{"formula": "Fe4CoAl3", "sg": "#123", "xc": "ML-DFT-r2SCAN", "interband ε2 at 0.75 eV": 39.2}
{"formula": "Er3Ag4Sn4", "sg": "#12", "xc": "ML-DFT-r2SCAN", "interband ε2 at 0.75 eV": 21.8}